ML estimates for known or invented materials (not calculations)

TmSc2Ir (Pnma)
functional: ML-r2SCAN meta-GGA
resistivity–mean free path product along the best axis: 25 ×10⁻¹⁶ Ω m²